Rough figures, taken from calculations and perturbed at random

approximate HSE predicts that a defect pair of a Hf-on-La substitution and an Y-on-La substitution in A-lanthanum oxide has a binding energy (positive if they attract) (Hf_La(-1) + Y_La(0) → Hf_La–Y_La(-1)) of 0.49 eV.
approximate HSE predicts that a defect pair of a Mg-on-Zn substitution and a Si-on-Ga substitution in IGZO (P2/m, no. 10) (an ordered alloy) has a binding energy (positive if they attract) (Fermi level at the valence band's top) of 0.18 eV.